Estimates, from a fitted model

compound | ML-estimated shear wave velocity [km/sec]
NiBi2 is 1.4
Cs4Zn6Ge7S22 is 2.1
NaAlS2 is 2.6
Sr0.0048Mg0.0752Al1.99Zn0.74Fe0.18O4 is 4.8
Cs0.8K1.2S3 is 1.8
MnCr4CuO8 [F-43m] is 3.5
ZnCS3 is 2.4
Sm2Fe14Ir3 is 2.5